## CoNi2PtN (P4/mmm)
ML-r²SCAN results
states at the Fermi level: 0.83 per eV per atom